Estimated by a model fitted to DFT

alpha-quartz GeO2 (space group P3121), Ta on Ge's site next to Zn on Ge's site; ML-estimated DFT-HSE06 (remark: shallow levels aren't counted); (2+/+) thermodynamic transition level below the conduction band edge: 5.45 eV
3C-SiC (space group F-43m), vacancy-assisted diffusion of substitutional Sn on C sites, singly negative; surrogate DFT-r2SCAN; migration barrier: 5.71 eV
zircon-type HfSiO4, Br–Hf complex (Br_O–Hf_i); ML-predicted DFT-HSE06; pair binding energy (n-type limit, EF = Ec, energy cost of separating the pair): 0.26 eV
Ge, Sb–N complex (Sb_Ge–N_i); ML-predicted DFT-HSE06 (remark: shallow levels aren't counted); (+/0) thermodynamic transition level above the valence band edge: 0.19 eV